Machine-learning estimates, not calculations

Formula	Space group	System	Functional	Remark	Result
monoclinic HfO2	-	La on the Hf site next to the N interstitial (La(Hf)–N(i))	surrogate HSE	shallow levels aren't counted	(-1/0) charge transition level above the VBM 2.84 eV
4H-SiC	P63mc	P on C's site next to Zn on C's site	ML-predicted HSE	-	E_bind (positive if bound) for neutral pair from neutral constituents 2.49 eV
wurtzite AlN	P63mc	Mg on Al's site next to Si on N's site	ML-HSE	shallow levels aren't counted	(+1/+2) charge transition level above the VBM 1.56 eV
monoclinic Ga2O3	-	Cu on the Ga site next to Na on the Ga site (Cu(Ga)–Na(Ga))	ML-predicted HSE	-	E_bind (positive if bound) for Fermi level at the host's own trapped hole's level 0.64 eV
c-Si	-	substitutional N next to substitutional Ni (N(Si)–Ni(Si))	ML-estimated HSE	shallow levels aren't counted	(0/+1) charge transition level above the VBM 0.37 eV
2H-MoS2	P63/mmc	C on the Mo site next to O on the S site (C(Mo)–O(S))	ML-estimated HSE	-	E_bind (positive if bound) for (C(Mo)-O(S))⁻¹ formed from C(Mo)⁻¹ + O(S)⁰ 0.27 eV
wurtzite GaN	-	F on the N site next to Ni on the Ga site (F(N)–Ni(Ga))	estimated HSE	-	E_bind (positive if bound) for (F(N)-Ni(Ga))⁻¹ formed from F(N)⁰ + Ni(Ga)⁻¹ 0.85 eV
zinc-blende CdTe	F-43m	Na on Cd's site next to Ti on Cd's site	surrogate HSE	shallow levels aren't counted	(-1/0) charge transition level above the VBM 1.13 eV
HfZrO4	Pc	Ag on Hf's site next to interstitial Be, an ordered alloy	ML-predicted HSE	-	E_bind (positive if bound) for Fermi level at the host's own trapped hole's level 0.43 eV
alpha-Al2O3	R-3c	Be on the Al site next to Mo on the Al site (Be(Al)–Mo(Al))	surrogate HSE	-	E_bind (positive if bound) for (Be(Al)-Mo(Al))⁺¹ formed from Be(Al)⁻¹ + Mo(Al)⁺² 1.22 eV
YOF	R-3m	diffusion of the Hf(Y)-V(Y) complex, rhombohedral, q = -2	estimated r²SCAN	-	migration barrier 3.32 eV
CuAu-I ordered In0.5Ga0.5As	-	K on the In site next to the F interstitial (K(In)–F(i)), compositionally ordered alloy	ML-HSE	-	E_bind (positive if bound) for (K(In)-F(i))⁻¹ formed from K(In)⁰ + F(i)⁻¹ 0.9 eV
GaAs	F-43m	diffusion of the C(As)-V(As) complex, zinc-blende, q = +2	estimated r²SCAN	-	migration barrier 2.18 eV
ZnO	P63mc	migration of the Se interstitial, wurtzite, q = +1	estimated r²SCAN	-	migration barrier 0.76 eV
SnO2	P42/mnm	vanadium migration by the interstitial mechanism, rutile, charge +2	ML-predicted HSE	-	migration barrier 0.99 eV
HfSiO4	I41/amd	In on Si's site next to Mg on Si's site	ML-predicted HSE	-	E_bind (positive if bound) for EF = Ev + Eg/2 -0.75 eV